Rough figures, taken from calculations and perturbed at random

wurtzite AlN in P63mc, Hf on Al's site next to O on N's site / approximate HSE06 / thermodynamic +2/+1 level above the valence band 4.41 eV
2H-MoS2 in P63/mmc, complex of the V_Mo defect and the S vacancy at nearest-neighbour separation / approximate HSE06 (remark: v_Mo–v_S(-3) may not be converged) / transition level above valence band (-2/-3) 1.64 eV